Surrogate-model predictions

Calculations on BaZnF<sub>4</sub>(010) deposited on Bi<sub>2</sub>Te<sub>3</sub>(0001) with ML-predicted r2SCAN+rVV10 yield a work of separation of 0.2 J/m².
With ML-predicted r2SCAN+rVV10, we obtain for Ni<sub>3</sub>C(10-14) deposited on Mo(100) a work of separation of 5.06 J/m².
Calculations on V(110) on LiTaO3(11−20) (lithium niobate structure) with ML-predicted r2SCAN+rVV10 (remark: this method failed a lab check: a work of adhesion's change between two substrates) yield a work of separation of 2.83 J/m².
With ML-predicted r2SCAN+rVV10, we obtain for P63/mmc Dy(10-10) on P-6m2 TaN(11-20) a work of separation of 3.53 J/m².
Calculations on Zr<sub>5</sub>Te<sub>4</sub>(110) deposited on Rh(100) with ML-predicted r2SCAN+rVV10 yield a work of separation of 2.74 J/m².
With ML-predicted r2SCAN+rVV10, we obtain for Y<sub>2</sub>BiO<sub>2</sub>(103) deposited on BaCu<sub>4</sub>S<sub>3</sub>(011) (remark: this method failed a lab check: work of separation) a work of separation of 1.28 J/m².
With ML-predicted r2SCAN+rVV10, we obtain for the Tl(0001)/Mo-terminated MoB<sub>2</sub>(0001) (rhombohedral MoB<sub>2</sub> structure) interface (remark: this method has passed no lab check, and failed one on pairs that react) a work of separation of 2.24 J/m².
With ML-predicted r2SCAN+rVV10, we obtain for LiBr(100) deposited on Sr<sub>2</sub>TiO<sub>4</sub>(110) a work of separation of 0.53 J/m².
With ML-predicted r2SCAN+rVV10, we obtain for NbSi<sub>2</sub>(0001) deposited on In(101) a work of separation of 1.84 J/m².
Calculations on LaS(100) deposited on As<sub>2</sub>S<sub>3</sub>(010) with ML-predicted r2SCAN+rVV10 (remark: this method failed a lab check: work of separation) yield a work of separation of 1.24 J/m².
Calculations on Nb<sub>4</sub>AlC<sub>3</sub>(0001) deposited on CoSi(111) with ML-predicted r2SCAN+rVV10 yield a work of separation of 4.82 J/m².
Calculations on Au(111) deposited on BaAg<sub>5</sub>(0001) with ML-predicted r2SCAN+rVV10 yield a work of separation of 2.23 J/m².
Calculations on TiTc(100) deposited on YMg(100) with ML-predicted r2SCAN+rVV10 yield a work of separation of 3.52 J/m².
With ML-predicted r2SCAN+rVV10, we obtain for Zr<sub>2</sub>Ni(101) deposited on InI(111) (remark: this method failed a lab check: work of separation) a work of separation of 1.77 J/m².
Calculations on Mo(110) deposited on Cu(100) with ML-predicted r2SCAN+rVV10 yield a work of separation of 4.29 J/m².
With ML-predicted r2SCAN+rVV10, we obtain for I4/mmm Sr2ZnN2(110) on Pc Ag2ZnSiS4(010) a work of separation of 0.8 J/m².
Calculations on MnS(100) deposited on Gd<sub>2</sub>Sn<sub>2</sub>O<sub>7</sub>(110) with ML-predicted r2SCAN+rVV10 yield a work of separation of 0.99 J/m².
With ML-predicted r2SCAN+rVV10, we obtain for Pt(111) deposited on CuAl<sub>2</sub>(211) a work of separation of 4.57 J/m².
With ML-predicted r2SCAN+rVV10, we obtain for Pm-3m SrHg(100) on Pa-3 SrN2O6(100) (remark: this method failed a lab check: work of separation) a work of separation of 3.18 J/m².
Calculations on AgGaTe<sub>2</sub>(101) deposited on TmNiSb(110) with ML-predicted r2SCAN+rVV10 yield a work of separation of 1.32 J/m².
Calculations on Sn(110) deposited on Y<sub>2</sub>C(0001) with ML-predicted r2SCAN+rVV10 yield a work of separation of 2.39 J/m².
With ML-predicted r2SCAN+rVV10, we obtain for P63/mmc VP(10-10) on I-42m Cu2CdSiTe4(001) (remark: this method failed a lab check: work of separation) a work of separation of 0.75 J/m².
With ML-predicted r2SCAN+rVV10, we obtain for Li<sub>3</sub>Sb(111) deposited on MgH<sub>2</sub>(101) a work of separation of 0.58 J/m².
With ML-predicted r2SCAN+rVV10, we obtain for Cmcm TiSi2(010) on Fd-3m MgCu2(100) a work of separation of 3.21 J/m².